Crystal & Symmetry & Method & Predicted electronic band gap [eV] \\
\hline
Cr1 Rh1 S3 & R$\bar{3}$ & ML-r2SCAN+rVV10 & 0.69 \\
Ge1 Pa1 Te4 & P2/m & ML-r2SCAN+rVV10 & 0.00 \\
Al2 Sn2 Sr1 Te3 Y2 & R3m & ML-r2SCAN & 0.00 \\
ScPd12Sb3 & P4/mmm & ML-r2SCAN & 0.00 \\
Ba5 Te7 & C2/m & ML-r2SCAN+rVV10 & 0.74 \\
La4 Pd1 Zn1 & C2/c & ML-r2SCAN & 0.00 \\
Pd1 Sn1 Ti1 & P$\bar{4}$m2 & ML-PBEsol & 0.32 \\
Fe15 P1 Pd44 & P4/m & ML-r2SCAN & 0.00 \\